All results below come from a machine-learned surrogate that estimates what the named method would give; none is a calculation or measurement. Some random noise has been added.

Going by ML-estimated r2SCAN meta-GGA, the bulk-to-interface segregation energy for sulfur substituting for Si at the Zr5Ge3/Si(001) interface (remark: an idealized interface) should be -3.1 eV.
System: one chlorine atom in an interstitial position in the interfacial region of SrGe/Si(110) (remark: an idealized interface); functional: ML-estimated r2SCAN meta-GGA; segregation energy (negative when the best interface site is more stable than a site inside the semiconductor): about -4.8 eV.
For a system consisting of Cd on Ge's site next to In on Ge's site in diamond-cubic Ge (Fd-3m), the ML-estimated HSE06 hybrid DFT E_bind (positive if bound) for neutral defects is about 0.9 eV.
Estimated separation energy per unit area (after relaxation, impurity kept on the side that minimizes the energy) for the Cu(111)/TiSi-ended Ti5Si3(0001) (Mn5Si3 structure) interface after the addition of an amount of chlorine equivalent to 1/3 ML (remark: not checked against measurements) (ML-estimated r2SCAN meta-GGA): 0.2 J/m^2.
The interfacial dopant segregation energy for an extra platinum atom between lattice sites at the interface of Sr5Si3 on SiGe(001) (remark: an idealized interface), according to ML-estimated r2SCAN meta-GGA, is -2.23 eV.
In the case of Ga(010)/AlF3(10-10) (rhombohedral trifluoride structure) with magnesium at a coverage of 0.83 ML between film and substrate (remark: this method failed a lab check: a work of adhesion's change between two substrates), the relaxed work of adhesion from ML-estimated r2SCAN+rVV10 is 0.9 J/m^2.
What does ML-estimated HSE06 hybrid DFT give for the Eb (neutral defects, energy released on pairing) of a Br_O-Pd_Sn pair in α-SnO (P4/nmm, no. 129)? about 2.11 eV.
With exchange and correlation described by ML-estimated r2SCAN meta-GGA, the work of separation after relaxation for an interface holding hydrogen impurities at 1.1e15 cm⁻² between Al3Sc(111) and ZrC(001) (rock salt structure) (remark: not checked against measurements) is 1.2 J/m^2.
Question: For Ir(111) on MgWO4(010) (wolframite structure) with sulfur at a coverage of 2/3 ML where the two meet (remark: this method failed a lab check: a work of adhesion's change between two substrates), what is the relaxed interfacial work of separation in ML-estimated r2SCAN+rVV10? Answer: 0.32 J/m^2.
